Estimates, from a fitted model

ML-estimated melting temperature [K]:
titanium monobromide: 1298
Ag₅Te₅Cl₁₃: 517
Si₂Ru: 1839
Tl₂TeWSBr₁₀: 546
Al₉Sm₂₆Cu₈: 980
CaCu: 847
Si₈Sb₁₁: 805
tetragonal SrTeMoO₆ (P-42₁m): 1209